# Surrogate-model predictions for real and hypothetical materials (not first-principles results)

Within ML-r2SCAN+rVV10, amorphous germanium tantalum aluminum oxide (Ta/(Ge+Ta+Al) = 0.31, Al/(Ge+Ta+Al) = 0.28) (remark: a learned potential made the glass) is found to have a dens. of 5.04 g/cm3.